1. NaYSeO [#160]: ML-r2SCAN+rVV10 electron density of states mass 1.59 m_e
2. Tl3Bi2ScSe6 [#12]: ML-r2SCAN+rVV10 electron density of states mass 0.37 m_e
3. RbInThCl6 [#2]: ML-r2SCAN+rVV10 electron density of states mass 22.5 m_e
4. Ba2AgIO6 [#87]: ML-r²SCAN electron density of states mass 0.44 m_e
5. Zn3GeS2F6 [#164]: ML-r²SCAN electron density of states mass 0.49 m_e
6. CsCdAs [#129]: ML-r2SCAN+rVV10 electron density of states mass 0.32 m_e
7. Cs4K2Zn3Br12 [#19]: ML-r2SCAN+rVV10 electron density of states mass 0.39 m_e
8. K2HgBe2F8 [R-3m]: ML-r2SCAN+rVV10 electron density of states mass 1.09 m_e
9. NaZnHf2F11 [#12]: ML-r²SCAN electron density of states mass 1.50 m_e
10. Dy2FeSbO7 [P-1]: ML-r2SCAN+U electron density of states mass 5.8 m_e
11. CdMnGa4S8 [#81]: ML-r²SCAN electron density of states mass 0.30 m_e
12. K2Cu2ThS4 [#12]: ML-r²SCAN electron density of states mass 1.02 m_e
13. Sr2CeGeBr10 [#15]: ML-r2SCAN+rVV10 electron density of states mass 32 m_e
14. BaYAgSe3 [#63]: ML-r2SCAN+rVV10 electron density of states mass 0.79 m_e
15. Fr2LiZn3SbAs2 [Cmcm]: ML-r2SCAN+rVV10 electron density of states mass 0.267 m_e
16. ScTaO4 [C2/c]: ML-r²SCAN electron density of states mass 3.5 m_e